Machine-learning estimates, not calculations

Compound & Symmetry & System & Functional & Result \\
\hline
α-aluminum oxide & R-3c & Si(Al)-Sn(Al) & estimated HSE06 & binding energy ((Si(Al)-Sn(Al))^•• formed from Si(Al)^• + Sn(Al)^•, positive means attraction) -0.4 eV \\
argutite (germania) & - & Zn(Ge)-F(i) & ML-predicted HSE06 & binding energy (Fermi energy at mid-gap, positive means attraction) -0.18 eV \\
AlN (aluminum nitride) & - & Ru(i) migration, net charge +4 & ML-predicted r2SCAN & migration barrier 2.76 eV \\
ceria (cerium dioxide) & - & C(O)-Lu(Ce) & estimated HSE06 & binding energy ((C(O)-Lu(Ce))^• formed from C(O)^•• + Lu(Ce)′, positive means attraction) 1.01 eV \\